* SrCoWO6(10-1) slab (space group C2, no. 5), from the bulk band edges: ML-HSE06 electron affinity (EA) 4.75 eV
* SbSc3(BO3)4(10-11) slab (space group R32, no. 155), from the bulk band edges: ML-HSE06 electron affinity (EA) 2.40 eV
* BaSnS3(101) slab (space group Pnma, no. 62), from the bulk band edges: ML-HSE06 electron affinity (EA) 4.28 eV
* AgBiGe2S6 (space group C2/c), (001) surface, from the bulk band edges: ML-HSE06 electron affinity (EA) 4.38 eV
* H2Nb6VI18(01-12) slab (space group R-3, no. 148), from the bulk band edges: ML-r2SCAN+U electron affinity (EA) 4.56 eV
* GeO (space group C2/m), (111) surface, from the bulk band edges: ML-HSE06 electron affinity (EA) 3.17 eV
* HfO2(110) slab (space group C2/c, no. 15), from the bulk band edges: ML-r2SCAN electron affinity (EA) 1.68 eV
* Ca3Zn2Cu2As4 (space group P-3m1), (10-11) surface, from the bulk band edges: ML-r2SCAN electron affinity (EA) 2.96 eV
* K5Sb3 (space group Pn-3m), (110) surface, from the bulk band edges: ML-r2SCAN+rVV10 electron affinity (EA) 2.08 eV
* BiBO3(100) slab (space group Pnma, no. 62), from the bulk band edges: ML-HSE06 electron affinity (EA) 2.71 eV
* M-type BaGa12O19(10-12) slab, from the bulk band edges: ML-r2SCAN electron affinity (EA) 3.63 eV
* Na6PoO6(01-12) slab (space group R-3, no. 148), from the bulk band edges: ML-HSE06 electron affinity (EA) 2.36 eV
* ordered Si0.5Sn0.5P(102) slab (space group I-42d, no. 122), from the bulk band edges: ML-r2SCAN electron affinity (EA) 4.34 eV
* SrVO3Cl(013) slab (space group Pnma, no. 62), from the bulk band edges: ML-r2SCAN+rVV10 electron affinity (EA) 4.88 eV
* TlSbSe2 (space group P21/c), (100) surface, from the bulk band edges: ML-r2SCAN+rVV10 electron affinity (EA) 3.75 eV
* Bi2TeO5(110) slab (space group Cmc2_1, no. 36), from the bulk band edges: ML-r2SCAN electron affinity (EA) 2.76 eV
* SiO2 (space group P42/nmc), (001) surface, from the bulk band edges: ML-r2SCAN electron affinity (EA) 3.16 eV
* Ba3InMo2O9 (space group P63/mmc), (0001) surface, from the bulk band edges: ML-HSE06 electron affinity (EA) 2.11 eV
* BiZnAsO(001) slab (space group P4/nmm, no. 129), from the bulk band edges: ML-r2SCAN electron affinity (EA) 4.04 eV
* Sr3Ga2O6(116) slab (space group I4/mmm, no. 139), from the bulk band edges: ML-r2SCAN electron affinity (EA) 2.78 eV
* Li2RuNbO6(11-20) slab (space group R-3, no. 148), from the bulk band edges: ML-r2SCAN electron affinity (EA) 5.95 eV
* B2TeS4(101) slab (space group I4/m, no. 87), from the bulk band edges: ML-r2SCAN+rVV10 electron affinity (EA) 3.96 eV
* TiMn6C3O17 (space group Pbcn), (001) surface, from the bulk band edges: ML-HSE06 electron affinity (EA) 5.67 eV
* Ca2NiH4(021) slab (space group C2/c, no. 15), from the bulk band edges: ML-HSE06 electron affinity (EA) 1.38 eV
* As4Se2S3(101) slab (space group C2/c, no. 15), from the bulk band edges: ML-HSE06 electron affinity (EA) 4.21 eV
* CaHgO2(001) slab (space group P-4m2, no. 115), from the bulk band edges: ML-HSE06 electron affinity (EA) 3.65 eV
* SnTiO4(010) slab (space group Cmmm, no. 65), from the bulk band edges: ML-r2SCAN electron affinity (EA) 5.49 eV
* InCrO4F(10-1) slab (space group C2/m, no. 12), from the bulk band edges: ML-r2SCAN electron affinity (EA) 6.19 eV
* K2TeO3 (space group C2/m), (110) surface, from the bulk band edges: ML-r2SCAN electron affinity (EA) 1.21 eV
* PdSO4(11-1) slab (space group C2/c, no. 15), from the bulk band edges: ML-HSE06 electron affinity (EA) 5.16 eV
* Cu2MoO4(101) slab (space group I-42m, no. 121), from the bulk band edges: ML-HSE06 electron affinity (EA) 3.77 eV
* YInIr2F12(11-20) slab (space group R-3, no. 148), from the bulk band edges: ML-r2SCAN electron affinity (EA) 4.39 eV